Estimated by a model fitted to DFT

According to ML-r2SCAN+rVV10, Fm3̄m titanium nitride (100) covered by Fm3̄m actinium(111) has a work of separation of 1.56 J/m².
At the ML-r2SCAN+rVV10 level, F4̄3m beryllium sulfide (110) covered by I4̄2d silica(101) shows a work of separation of 1.77 J/m².
At the ML-r2SCAN+rVV10 level, I4/mcm copper dialuminide (110) covered by Fm3̄m gold(111) shows a work of separation of 2.54 J/m².
At the ML-r2SCAN+rVV10 level, Pm3̄m CoGa(110) covered by Pnma SRO(100) shows a work of separation of 1.87 J/m².